Please note that all values here are machine-learned estimates of the indicated method's results, not actual calculations or measurements. Some random noise has been added.

In the estimated DFT-r2SCAN description of CuPd(110) on PdCoO2(01-12) with fluorine at 5.8 atoms per nm² trapped beneath the film (remark: not checked against measurements), the relaxed work of separation is about 1.1 J/m2.
According to estimated DFT-HSE06, the binding energy of the complex for neutral pair from neutral constituents (positive if bound) for Ga on W's site next to Te on S's site in 2H-WS2 (P63/mmc) equals -0.1 eV.
The table lists the estimated DFT-HSE06 binding energy of the added interstitial for a dopant-vacancy complex of composition Sb4V in diamond cubic Si (Fd$\bar{3}$m, cubic) with the Ag_i defect attached (remark: all defects neutral) as about 2.2 eV.
The estimated DFT-HSE06 number for the binding energy (positive if they attract) (between neutral defects) of the cobalt–fluorine complex (Co_Si–F_i) in zinc-blende SiGe (compositionally ordered alloy) is 0.9 eV.
If you need the E_b (positive means attraction) for neutral pair from neutral constituents for the S_As–C_i pair in zinc-blende gallium arsenide, estimated DFT-HSE06 gives 1.7 eV.
The interface segregation energy (referenced to the dopant inside the semiconductor, negative if the best interface site attracts it) that estimated DFT-r2SCAN assigns to the Pt_i defect at an interface site in the NbNi3/Si(001) stack (remark: an idealized interface) is -1.90 eV.
According to estimated DFT-HSE06, the binding energy (positive if they attract) (between neutral defects) for a Nb_Ge-Pd_Ge pair in α-Ge equals about 1.78 eV.
If estimated DFT-HSE06 is used for the Se(Ge)–Naᵢ pair in zinc-blende SiGe (F4̄3m, no. 216, an ordered alloy), the resulting complex binding energy (positive = bound) for neutral pair from neutral constituents is about 0.8 eV.
The estimated DFT-HSE06 prediction for the association energy (neutral defects, energy released on pairing) of Au on Si's site next to interstitial Cu in zinc-blende SiGe (F-43m, an ordered alloy) is about 1.4 eV.
The value we adopt for the estimated DFT-HSE06 binding energy Eb (positive if bound) for neutral pair from neutral constituents of Ge on B's site next to interstitial Ag in BN (F-43m) is 0.3 eV.
The predicted relaxed interfacial work of separation for an overlayer of Mo(110) on La2SiO5(100) with zirconium impurities at 1.1e15 cm⁻² at the buried interface (remark: not checked against measurements), using estimated DFT-r2SCAN, is 1.0 J/m2.
Using estimated DFT-r2SCAN, we find that the impurity-modified work of separation for the Ta(110)-on-Ta2O5(100) interface carrying 1.2e15 zirconium atoms per square centimetre (remark: not checked against measurements) is about 2.31 J/m2.
When the Rh(111)/MgF2(101) interface with an amount of chlorine equivalent to 1/3 ML (remark: not checked against measurements) is treated with estimated DFT-r2SCAN, the work of separation is 0.1 J/m2.
If you need the pair binding energy (isolated defects minus complex) for neutral defects for substitutional niobium adjacent to an interstitial cobalt atom in diamond cubic Si (Fd-3m, #227), estimated DFT-HSE06 gives about 1.3 eV.
The entry for a substitutional Co impurity at the W site complexed with Ti at an interstitial site in 2H-WSe2 records the estimated DFT-HSE06 binding energy (positive if they attract) (between neutral defects) as 3.5 eV.
Density functional theory with estimated DFT-r2SCAN puts the interfacial work of separation (both surfaces relaxed, impurity retained by the one that binds it more strongly) for a film of TiN(001) on C-terminated W2C(110) with hydrogen at an areal density of 13.8 nm^-2 at the interface (remark: not checked against measurements) at about 0.4 J/m2.
Method: estimated DFT-HSE06; property: binding energy of the complex (energy cost of separating the pair) for neutral pair from neutral constituents; structure: the Ni_Si–S_Si complex in diamond cubic elemental silicon; value: about 2.28 eV.
We report the estimated DFT-HSE06 binding energy (energy cost of separating the pair) for neutral pair from neutral constituents for the (H$_{Te}$ + As$_{Te}$) complex in zinc-blende ZnTe as 0.84 eV.
